crystal; symmetry; system; theory; remark; result
non-crystalline Fe-Zr-Y-Si (11 at.% Zr, 10 at.% Y and 5 at.% Si, balance Fe); -; -; ML-r²SCAN; a learned potential made the glass; formation energy per atom 0.03 eV per atom
InV6Zr15; Cm; (0 1 0) surface; ML-r²SCAN; -; specific surface energy 1.78 J/m²
MoNiGe; Pnma; (1 0 2) surface; ML-r²SCAN; -; workfunction 4.57 eV
Zr37O40.9N22 glass; -; -; ML-r²SCAN; a learned potential made the glass; DC dielectric constant 28.5
Sm2Rh3Ge5; Ibam; (1 1 0) surface; ML-r²SCAN; -; specific surface energy 1.26 J/m²
AgCdAlTe3; Cm; -; ML-r²SCAN; without LO-TO splitting; ω_max(Γ) 326 cm⁻¹
lanthanum silicon tantalum titanium oxide glass (La0.39Si0.37Ta0.16Ti0.08O1.885); -; -; ML-r²SCAN; a learned potential made the glass; predicted band gap (tail states included) 3.76 eV
amorphous Si91Ca9 oxynitride with 64% N; -; -; ML-r2SCAN+rVV10; a learned potential made the glass; formation energy per atom -1.72 eV per atom
Cd2Hg2PICl5; Amm2; (0 1 0) surface; ML-r2SCAN+rVV10; -; specific surface energy 0.23 J/m²
crystalline RuZr/a-HfSiO4 interface, interfacial oxygen 2 nm⁻²; -; -; ML-r²SCAN; a learned potential made the glass; unrelaxed work of adhesion 2.63 J/m²
La6Pr4Co2Ge2Rh5; P-62m; (11-22) surface; ML-GGA-PBEsol; -; specific surface energy 1.06 J/m²
CsIn3O5; P-6m2; -; ML-r²SCAN; -; compression modulus 106 GPa
K3GeTe3; C2/c; (2 1 0) surface; ML-r2SCAN+rVV10; -; specific surface energy 0.32 J/m²
La3CuSiO7; P63; La-site Zr (ZrLa); ML-HSE; further charges may be stable; (+1/0) thermodynamic transition level above the valence band edge 3.18 eV
CaYFeSnO6; Pc; -; ML-HSE; -; ε_∞ 4.29
AgAl3As2S2; P-4m2; S-on-Al antisite defect (SAl); ML-r2SCAN+rVV10 with HSE06 band edges; further charges may be stable; (0/-1) thermodynamic transition level above the valence band edge 1.07 eV